RhTm6Sb2 (P-62m, #189)
functional: ML-r2SCAN+rVV10
lowest bulk plasmon energy: 15 eV

TiRbF3 (P42nm, #102)
functional: ML-r2SCAN+U
basal-plane hole effective mass: 10 m0

ScCdBaF7 (Cmcm, #63)
functional: ML-r2SCAN shifted to the HSE06 gap
optical anisotropy Δn (589 nm): 0.017

WPd4Cu3Ga6 (C2/m, #12)
functional: ML-DFT-r2SCAN
unscreened intraband plasma energy: 4.5 eV